Estimated by a model fitted to DFT

* ZnTe (F-43m), single As atom replacing Te as a nearest neighbour of a single Mg atom replacing Zn: ML-HSE06 (remark: shallow levels aren't counted) +1/0 charge-state transition energy above the VBM 0.09 eV
* monoclinic ZrO2, complex of Te at an O site and an extra, interstitial H atom: ML-estimated HSE06 (remark: shallow levels aren't counted) transition level for +5/+3 relative to the VBM 0.98 eV
* zinc-blende InP, Cu substituting for In next to interstitial Li: surrogate HSE06 energy lowering upon pairing, Cu_In(-2) + Li_i(+1) → Cu_In–Li_i(-1) 0.93 eV
* Hf0.5Zr0.5O2 in hafnia's polar orthorhombic form, with Hf and Zr in alternate (001) planes, substitutional Si on the Zr site adjacent to one La atom in place of a host Zr atom: ML-predicted HSE06 (remark: shallow levels aren't counted) energy of the +1/0 transition below the conduction band bottom 4.87 eV